| Formula | Theory | Remark | Threshold shift [V] |
|---|---|---|---|
| a-SiO2/a-HfO2 interface with Tb–Tc oxide interlayer (cation ratio 75:25) | ML-r2SCAN | a learned potential made the glass; this method failed a lab check; the HfO2 is largely crystalline | -0.350 |
| a-SiO2/a-HfO2 interface with Lu–U oxide interlayer (cation ratio 50:50) | ML-r2SCAN | a learned potential made the glass; this method failed a lab check; the HfO2 is largely crystalline | -0.103 |
| a-SiO2/a-HfO2 interface with La–Ga oxide interlayer (cation ratio 50:50) | ML-r2SCAN | a learned potential made the glass; this method failed a lab check; the HfO2 is largely crystalline | -0.363 |
| a-SiO2/a-HfO2 interface with Ca–U oxide interlayer (cation ratio 50:50) | ML-r2SCAN | a learned potential made the glass; this method failed a lab check; the HfO2 is largely crystalline | -0.382 |